| crystal | theory | remark | ΔE$_{f}$ [eV/atom] |
|---|---|---|---|
| amorphous Sn54Sb31P15 oxide | ML-r2SCAN+rVV10 | a learned potential made the glass | -1.75 |
| amorphous Co$_{43}$Sr$_{25}$Ta$_{18}$Mo$_{14}$ | ML-DFT (r2SCAN) | a learned potential made the glass | 0.25 |
| amorphous 30.5In$_{2}$O$_{3}$-47.3ZnO-22.1Al$_{2}$O$_{3}$ (mol%) | ML-r2SCAN+rVV10 | a learned potential made the glass | -2.15 |
| amorphous 56Al$_{2}$O$_{3}$-28B$_{2}$O$_{3}$-16La$_{2}$O$_{3}$ (mol%) | ML-r2SCAN+rVV10 | a learned potential made the glass | -3.16 |
| amorphous Co$_{58}$B$_{34}$W$_{8}$ | ML-DFT (r2SCAN) | a learned potential made the glass | -0.01 |
| amorphous 86ZnO-14SiO$_{2}$ (mol%) | ML-r2SCAN+rVV10 | a learned potential made the glass | -1.82 |
| amorphous Ga10Te34Se56 | ML-r2SCAN+rVV10 | a learned potential made the glass | -0.08 |
| amorphous 37Ga$_{2}$O$_{3}$-63ZnO (mol%) | ML-r2SCAN+rVV10 | a learned potential made the glass | -1.82 |
| amorphous Ba$_{47}$O$_{53}$ (ρ = 1.836 g/cm³) | ML-r2SCAN+rVV10 | a learned potential made the glass | -2.72 |
| amorphous Hf66Y34 oxynitride with 18% N | ML-r2SCAN+rVV10 | a learned potential made the glass | -3.40 |
| amorphous Fe$_{68}$Ca$_{13}$W$_{10}$Co$_{9}$ | ML-DFT (r2SCAN) | a learned potential made the glass | 0.25 |
| amorphous 52MgO-34GeO$_{2}$-14ZnO (mol%) | ML-r2SCAN+rVV10 | a learned potential made the glass | -2.30 |